AlGaAs$_{2}$ (110) with a WN overlayer by ML-r2SCAN meta-GGA -> interface energy -1.12 J/m^2
NiMn4O5 (space group I4/m), Al on Mn's site by ML-HSE06 hybrid DFT (remark: further charges may be stable) -> (0/-1) CTL above the VBM 2.94 eV
Fd-3m Si(100) on Fm-3m SrS(100) by ML-r²SCAN+rVV10 (remark: this method failed a lab check) -> ideal work of separation 0.78 J/m^2
Cs2KTa2NbO9 (space group R-3), Nb and K on each other's sites, charge: 0 by ML-r2SCAN meta-GGA -> ΔE for site exchange of a nearby atom pair 4.13 eV
Ba$_{4}$Ag$_{3}$Sn (space group Pmm2, orthorhombic) by ML-r2SCAN meta-GGA -> electrical resistivity at 300 K 95 μΩ-cm
BaVO$_{3}$ (space group P2$_{1}$/c, monoclinic), Ba diffusing interstitially, ion charge: 3, path: the easiest by ML-r²SCAN+U on a learned potential's paths -> migration energy barrier 0.70 eV
SrNb$_{2}$O$_{6}$ (space group P-1, triclinic), migration of the Sr vacancy, ion charge: 2, path: the easiest by ML-r²SCAN on a learned potential's paths -> migration energy barrier 2.13 eV
amorphous Ti50Fe26Zr24 oxide by ML-r2SCAN meta-GGA (remark: a learned potential made the glass) -> zero-frequency dielectric constant 24.9
Rb$_{2}$SnCl$_{6}$ (111) with a La$_{2}$O$_{2}$S (0001) overlayer by ML-r²SCAN+rVV10 with HSE06 band edges -> valence-band offset (film minus the substrate) 2.59 eV
Li$_{2}$CuScO$_{4}$ (space group I-4m2, tetragonal), Sc–Cu exchange defect, charge: 0 by ML-r2SCAN meta-GGA -> ΔE for site exchange of a nearby atom pair 0.80 eV
ZrCoBi (110) with a SrHfO$_{3}$ (001) overlayer by ML-r²SCAN+rVV10 with HSE06 band edges -> valence-band offset (film minus the substrate) -3.68 eV
I41/amd Sn(100) on Fm-3m Cu(110) by ML-r²SCAN+rVV10 (remark: this method failed a lab check) -> ideal work of separation 2.21 J/m^2
amorphous In66Ge29Sn5 oxide by ML-r2SCAN meta-GGA (remark: a learned potential made the glass) -> zero-frequency dielectric constant 13.9
Ba2TiMoO6 (space group P-1), (110) surface, from the bulk band edges by ML-r²SCAN+U -> IP 4.10 eV
Fe3Zn5 (space group P4/mmm), (100) surface by ML-r2SCAN meta-GGA -> work function φ 4.09 eV
MgPd9Ga2 (space group P4/mmm) by ML-r2SCAN meta-GGA -> enthalpy of formation -0.45 eV atom⁻¹
Zr$_{4}$Te$_{3}$ (space group Cm, monoclinic), migration of the Zr vacancy, path: the easiest by ML-r²SCAN+rVV10 on a learned potential's paths -> migration energy barrier 1.87 eV
monolayer TiS$_{3}$ on a TaS$_{2}$ electrode by ML-r²SCAN+rVV10 -> unrelaxed work of separation W$_{sep}$ 0.30 J/m^2
Pnma K2SO4(001) on Fd-3m Ni(100), fit 2 by ML-r²SCAN+rVV10 (remark: this method failed a lab check) -> ideal work of separation 0.69 J/m^2
Ca$_{3}$In$_{3}$Au$_{3}$F$_{23}$ (space group Immm, orthorhombic), Ca vacancy by ML-r²SCAN with HSE06 band edges (remark: further charges may be stable) -> (0/-1) CTL above the VBM 1.06 eV
Pm-3m ZrRu(110) on I41/amd Mg2NF(001) by ML-r²SCAN+rVV10 with HSE06 band edges (remark: this method failed a lab check) -> electron injection barrier 1.27 eV
MgAu (100)/Bi$_{2}$Te$_{3}$ (0001) contact by ML-r²SCAN+rVV10 with HSE06 band edges (remark: this method failed a lab check) -> electron injection barrier -0.82 eV
Zr$_{2}$CoPt$_{9}$ (space group P4/mmm, tetragonal) by ML-r2SCAN meta-GGA -> enthalpy of formation -0.79 eV atom⁻¹
ordered CdSe$_{0.25}$S$_{0.75}$ (space group P-4m2, tetragonal) by ML-r²SCAN and r²SCAN+rVV10 -> static ε$_{r}$ 9.1
C$_{6}$H$_{4}$Br$_{2}$S (space group P2$_{1}$/c, monoclinic) by ML-HSE06 hybrid DFT -> estimated band gap E$_{g}$ 3.77 eV
KMnOTi (space group P4/nmm, tetragonal) by ML-r2SCAN meta-GGA -> bulk modulus B 33.4 GPa
SiGe (100) with a Hf$_{5}$Sn$_{3}$ overlayer by ML-r²SCAN with HSE06 band edges (remark: this method failed a lab check) -> electron injection barrier 0.57 eV
CaLaAgSeS$_{2}$ (space group Pnma, orthorhombic) by ML-r2SCAN meta-GGA (remark: without LO-TO splitting) -> highest optical phonon frequency at Γ 270 1/cm
Si$_{2}$BP (space group Pca2$_{1}$, orthorhombic), (010) surface plane by ML-r2SCAN meta-GGA -> surface energy γ 1.46 J/m^2
AlP (110) grown on Pd$_{3}$Sn (110) by ML-r²SCAN+rVV10 (remark: this method failed a lab check) -> ideal work of separation 2.44 J/m^2
amorphous Si$_{0.66}$Mg$_{0.34}$O$_{1.42}$N$_{0.16}$ by ML-HSE06 hybrid DFT (remark: a learned potential made the glass) -> estimated band gap including tail states 4.75 eV
TiNb2Sn (space group P4/mmm) by ML-r2SCAN meta-GGA -> ħω_p 3.71 eV